Ba2CeS4 (Immm), (112) surface, from the bulk band edges by ML-r2SCAN+rVV10 → ionization potential 5.2 eV
Ag(C2H6N2S)(CN) (P-1, No. 2) by ML-r2SCAN+rVV10 → predicted band gap 3.5 eV
NaAgGeF6 (P-31c) by ML-DFT-HSE06 → predicted band gap 4.6 eV
MnAlSbO6 (C2/c) by ML-r2SCAN+U → hole mass 2.6 m_e
SrZrO3 (Pnma, No. 62), migration of the O vacancy, ion charge: -2, path: the easiest by ML-r2SCAN on a learned potential's paths → migration barrier 0.6 eV
Fe in Au at 450 K by ML-DFT-r2SCAN → free energy of segregation to grain boundaries -0.1 eV
amorphous SiO2/HfO2 with an oxide layer of 75% Ti and 25% P by ML-DFT-r2SCAN (remark: a learned potential made the glass; this method failed a lab check; the HfO2 is largely crystalline) → threshold shift -0.21 V
Ag2MgSiS4 (P-1, No. 2), S(Si) by ML-r2SCAN with HSE06 band edges (remark: further charges may be stable) → transition level above valence band (0/-1) 1.4 eV
Ca4In10Te7P8 (Cmcm, No. 63) by ML-r2SCAN and r2SCAN+rVV10 → static permittivity 15
Sr2CaCdN (P3m1, No. 156) by ML-r2SCAN+rVV10 → energy of formation -0.6 eV per atom
HgIn2F4 (I4/mmm) by ML-r2SCAN+rVV10 → mean electron mass 0.4 electron masses
YIn/AlGaAs2(001) Schottky contact by ML-DFT-r2SCAN → interface energy -0.9 J/m²